Estimates, from a fitted model

Columns: ML-estimated volume per atom [Å³]; ML-estimated polycrystalline Young's modulus [GPa]; ML-estimated Debye characteristic temperature [K]; ML-estimated melting point [kelvin]; ML-estimated bulk modulus [GPa]
Fe4CO4, 10.4 146 451 1400 140
P21/c NaNi3As3H8O15, 9.9 88 463 990 62
SrAs, 31 61 252 1600 46
LiP2Pd2, 15.1 93 271 1200 110
CsB0.99Fe0.01F5, 17.0 14.5 168 450 12
HoSiAg, 19.5 150 337 1800 100
GaTe4Mo4S4, 22 92 264 1500 78
MnTi, 14.0 156 434 1700 130